{"compound": "lithium indium tungstate", "space_group": "#13", "method": "ML-r2SCAN", "electron polaron coupling constant α": 4.9}
{"compound": "SrCa₂C₃O₉", "space_group": "#39", "method": "ML-r2SCAN", "electron polaron coupling constant α": 5.1}
{"compound": "ZnScAlS₄", "space_group": "#74", "method": "ML-r2SCAN", "electron polaron coupling constant α": 0.89}
{"compound": "Mg₂Al₂O₅", "space_group": "#143", "method": "ML-r2SCAN", "electron polaron coupling constant α": 1.86}
{"compound": "KGaW2O8", "space_group": "P2/c", "method": "ML-r2SCAN", "electron polaron coupling constant α": 6.1}
{"compound": "MgAs2", "space_group": "I4122", "method": "ML-r²SCAN+rVV10 and r²SCAN", "electron polaron coupling constant α": 0.272}
{"compound": "HoSeBr", "space_group": "#62", "method": "ML-r²SCAN+rVV10 and r²SCAN", "electron polaron coupling constant α": 2.52}
{"compound": "Ba₂CaSi₆O₁₂N₂", "space_group": "#147", "method": "ML-r2SCAN", "electron polaron coupling constant α": 2.82}